Learned estimates of DFT results for possibly hypothetical materials (not simulated directly):

| Crystal | Method | Remark | Effective work function [eV] |
|---|---|---|---|
| Cr3Mo on amorphous HfO2 with 2 O/nm² between them | ML-r²SCAN | a learned potential made the glass; this method failed a lab check | 4.03 |
| AgW on amorphous ZrO2 with 4.5 O/nm² between them | ML-r²SCAN | a learned potential made the glass; this method failed a lab check | 4.48 |